Surrogate-model predictions

When interstitial Hf atoms in the +2 charge state in tetragonal ZrO2 is calculated with surrogate HSE06, the activation energy for migration is 2.23 eV.
We ran ML-HSE06 on mobile interstitial Hf in the +4 charge state in YF3 (orthorhombic) and found that its migration enthalpy is 2.4 eV.